Surrogate-model predictions

estimated r2SCAN+rVV10 run on ZnPdF6(01-12)/La4Ti3O12(01-12) junction finished: work of interfacial separation = 1.3 J m⁻²
estimated r2SCAN+rVV10 run on RuAl2(001)/Ca4As2O(101) junction finished: work of interfacial separation = 1.4 J m⁻²